1. amorphous Hf65Ti26Co9 oxide: ML-r2SCAN with HSE06's shift (remark: a learned potential made the glass; this method failed a lab check) predicted Tauc gap 4.2 eV